Machine-learning estimates, not calculations

{"compound": "orthorhombic disilicon dinitride oxide", "space_group": "Cmc2_1", "system": "vanadium interstitial adjacent to a P dopant on a Si site", "method": "estimated HSE", "complex binding energy for (P_Si-vanadium_i) (q = +3) formed from P_Si (q = +1) + vanadium_i (q = +2) (positive = bound) [eV]": -1.17}
{"compound": "polar orthorhombic HfO2", "system": "complex of tin substituting for hafnium and a missing hafnium atom", "method": "ML-predicted HSE06", "binding energy in the neutral charge state [eV]": 0.3}
{"compound": "HfZrO4", "space_group": "Pc", "system": "magnesium at a hafnium site paired with the hafnium vacancy, an ordered alloy", "method": "surrogate HSE06", "fixed-charge binding energy (q = -3) [eV]": 0.28}
{"compound": "alpha-Al2O3", "space_group": "R-3c", "system": "one In atom in place of a host Al atom and a single Y atom replacing Al on neighbouring sites", "method": "ML-estimated HSE06", "binding energy of the neutral pair [eV]": 0.05}